Co3NiMo15N13 (space group Cmcm), (001) surface by ML-DFT-r2SCAN => surface energy σ 2.23 J m-2
Ca4ScAl3O10 (space group P21/c), (100) surface by ML-DFT-r2SCAN => surface energy σ 1.42 J m-2
YMo2N5 (space group #62), (011) surface by ML-DFT-r2SCAN => surface energy σ 1.01 J m-2
TaCuFe2 (space group #225), (111) surface by ML-DFT-r2SCAN => surface energy σ 2.42 J m-2
LiMgAlSi3As6 (space group #9), (010) surface by ML-DFT-r2SCAN => surface energy σ 0.69 J m-2
W2Au3 (space group #12), (40-1) surface by ML-DFT-r2SCAN => surface energy σ 1.46 J m-2
Sc4Mg (space group #139), (001) surface by ML-DFT-r2SCAN => surface energy σ 1.05 J m-2
W2Cr3 (space group #139), (112) surface by ML-DFT-r2SCAN => surface energy σ 3.29 J m-2
Rh3MoGa2 (space group #164), (10-12) surface by ML-DFT-r2SCAN => surface energy σ 1.69 J m-2
NaGeNO5 (space group #15), (11-2) surface by ML-DFT-r2SCAN => surface energy σ 0.45 J m-2
Li4Sn3S8 (space group #166), (10-14) surface by ML-DFT-r2SCAN => surface energy σ 0.37 J m-2
FeInTeO6 (space group #113), (100) surface by ML-DFT-r2SCAN => surface energy σ 1.19 J m-2